{"compound": "HoCo2Ge2(103) surface", "space_group": "I4/mmm, No. 139", "method": "ML-BEEF-vdW, on RPBE's structures", "E_ads(H) from BEEF-vdW [eV]": -0.05}
{"compound": "Ti3Co4Ge(107) surface", "space_group": "I4/mmm, No. 139", "method": "ML-RPBE", "DFT (RPBE) adsorption energy for H* [eV]": -0.75}
{"compound": "HoCd2Ge2(103) surface", "space_group": "I4/mmm, No. 139", "method": "ML-RPBE", "DFT (RPBE) adsorption energy for H* [eV]": 0.13}
{"compound": "Hf2CN(11-20) surface", "space_group": "R-3m, No. 166", "method": "an ML model of the study of adsorption in HSE06 (starting from r²SCAN's structures)", "E_ads(H) from HSE06 [eV]": -0.58}
{"compound": "C2Mn(110) surface", "space_group": "P42/mnm, No. 136", "method": "ML-RPBE", "DFT (RPBE) adsorption energy for N* [eV]": 0.05}
{"compound": "Ti3Nb2N6(101) surface", "space_group": "I41/acd, No. 142", "method": "ML-RPBE", "DFT-RPBE CH3 adsorption energy [eV]": 0.40}
{"compound": "LuYMoFe3", "space_group": "P63mc", "system": "(10-11) surface", "method": "ML-RPBE", "DFT (RPBE) adsorption energy for H* [eV]": -0.77}
{"compound": "TiVCr(010) surface", "space_group": "Imma, No. 74", "method": "an ML model of the study of adsorption in HSE06+D4 (starting from r²SCAN's structures)", "HSE06-D4 Ead of O [eV]": -3.45}
{"compound": "Ta2S(0001) surface", "space_group": "P-3m1, No. 164", "method": "an ML model of the study of adsorption in HSE06+D4 (starting from r²SCAN's structures)", "HSE06-D4 Ead of H [eV]": -0.76}
{"compound": "NiNP(100) surface", "space_group": "P21/c, No. 14", "method": "ML-r2SCAN", "Ead of O using r²SCAN [eV]": 0.78}
{"compound": "LuRu4B4(100) surface", "space_group": "P42/n, No. 86", "method": "ML-RPBE", "DFT (RPBE) adsorption energy for H* [eV]": -0.50}
{"compound": "PtSe(0001) surface", "space_group": "R-3m, No. 166", "method": "ML-r2SCAN", "Ead of H using r²SCAN [eV]": 0.36}